Estimates, from a fitted model

Datasheet — GaSe0.5Te0.5
ML-estimated energy gap ........ 1.88 eV